monoclinic KBi$_5$Se$_8$ [C2/m, No. 12], (100) slab by ML-r²SCAN => γ$_{surf}$ 0.18 J/m2
orthorhombic strontium metaborate (SrB$_2$O$_4$) [Pbcn, No. 60], (010) slab by ML-r²SCAN+rVV10 => γ$_{surf}$ 0.61 J/m2
Ga5H6 [R-3c], (11-20) surface by ML-r²SCAN => γ$_{surf}$ 0.12 J/m2
orthorhombic CdMgF$_4$ [Cmc2$_1$, No. 36], (110) slab by ML-r²SCAN => γ$_{surf}$ 0.66 J/m2
orthorhombic Rh$_2$HfGe [Cmcm, No. 63], (130) slab by ML-r²SCAN => γ$_{surf}$ 1.78 J/m2
monoclinic MnGeF$_8$ [C2/m, No. 12], (20$\bar{1}$) slab by ML-r²SCAN => γ$_{surf}$ 0.28 J/m2
orthorhombic Y$_3$SnS$_6$ [Cmc2$_1$, No. 36], (100) slab by ML-r²SCAN => γ$_{surf}$ 0.52 J/m2
rhombohedral Mn$_2$Fe$_3$Sn$_7$Pd$_5$Ru [R$\bar{3}$m, No. 166], (02$\bar{2}$1) slab by ML-PBEsol => γ$_{surf}$ 1.24 J/m2
rhombohedral Sc$_5$C$_2$ [R$\bar{3}$m, No. 166], (01$\bar{1}$2) slab by ML-PBEsol => γ$_{surf}$ 1.29 J/m2
cubic Ta$_3$Cu$_3$O [Fd$\bar{3}$m, No. 227], (210) slab by ML-r²SCAN => γ$_{surf}$ 2.31 J/m2
tetragonal Ba$_4$InTe$_5$ [I4, No. 79], (130) slab by ML-r²SCAN => γ$_{surf}$ 0.29 J/m2
orthorhombic RhZn$_6$ [Ccce, No. 68], (111) slab by ML-PBEsol => γ$_{surf}$ 1.25 J/m2
monoclinic GeC$_6$P$_2$H$_{18}$Cl$_4$ [P2$_1$/c, No. 14], (001) slab by ML-r²SCAN+rVV10 => γ$_{surf}$ 0.13 J/m2
orthorhombic dicalcium stannide, (100) slab by ML-r²SCAN => γ$_{surf}$ 0.67 J/m2
orthorhombic Mg$_3$MoAu$_2$ [Cmmm, No. 65], (041) slab by ML-r²SCAN => γ$_{surf}$ 1.20 J/m2
AlNb7N8 [Fm-3m], (100) surface by ML-r²SCAN => γ$_{surf}$ 1.24 J/m2
monoclinic MgNi$_3$As$_2$ [C2/m, No. 12], (001) slab by ML-r²SCAN+rVV10 => γ$_{surf}$ 1.16 J/m2
orthorhombic CsCrGeS$_4$ [Pna2$_1$, No. 33], (100) slab by ML-r²SCAN+U => γ$_{surf}$ 0.21 J/m2
tetragonal Sn$_2$ZrO$_4$ [P4$_2$/mbc, No. 135], (010) slab by ML-r²SCAN => γ$_{surf}$ 0.26 J/m2
CBi2 [P2], (100) surface by ML-r²SCAN => γ$_{surf}$ 0.16 J/m2
CaIr2P2 [I4/mmm], (001) surface by ML-r²SCAN => γ$_{surf}$ 0.79 J/m2
trigonal Zn$_5$CdS$_6$ [P31m, No. 157], (10$\bar{1}$0) slab by ML-r²SCAN => γ$_{surf}$ 0.47 J/m2
rhombohedral NaCa$_3$PtO$_6$ [R$\bar{3}$c, No. 167], (11$\bar{2}$0) slab by ML-r²SCAN => γ$_{surf}$ 1.01 J/m2
Ba3MnAmS6 [R-3c], (21-31) surface by ML-r²SCAN => γ$_{surf}$ 0.62 J/m2
orthorhombic Co$_6$Ni$_2$Sn [Immm, No. 71], (110) slab by ML-r²SCAN => γ$_{surf}$ 1.74 J/m2
tetragonal Al$_{32}$Sb$_{16}$NP$_{15}$ [I$\bar{4}$, No. 82], (110) slab by ML-r²SCAN => γ$_{surf}$ 0.80 J/m2
hexagonal Th$_2$ZrSc$_6$Mo$_3$N$_{18}$ [P$\bar{6}$m2, No. 187], (11$\bar{2}$2) slab by ML-PBEsol => γ$_{surf}$ 1.43 J/m2
HfZr3Ta2Rh10 [Ibam], (101) surface by ML-r²SCAN => γ$_{surf}$ 2.22 J/m2
hexagonal BaMg$_3$Zn [P6$_3$/mmc, No. 194], (11$\bar{2}$0) slab by ML-r²SCAN => γ$_{surf}$ 0.65 J/m2
hexagonal LuPt$_2$In [P6$_3$/mmc, No. 194], (10$\bar{1}$0) slab by ML-r²SCAN => γ$_{surf}$ 1.36 J/m2
hexagonal La$_2$Hf$_4$CoCu$_5$Si$_2$ [P6$_3$/mmc, No. 194], (10$\bar{1}$1) slab by ML-r²SCAN => γ$_{surf}$ 1.68 J/m2
triclinic ZnIn$_2$Ga$_2$As$_4$Te [P1, No. 1], (3$\bar{1}$0) slab by ML-r²SCAN+rVV10 => γ$_{surf}$ 0.68 J/m2